Estimates for ideal, clean interfaces

formula & functional & work of separation [J m-2] \\
\hline
P4/mmm FeNi(001) on Pm-3m ZrRh3(111) & ML-estimated r2SCAN+rVV10 & 4.35 \\
P-3m1 ZrS2(0001) on Fm-3m PbSe(100) & ML-estimated r2SCAN+rVV10 & 0.37 \\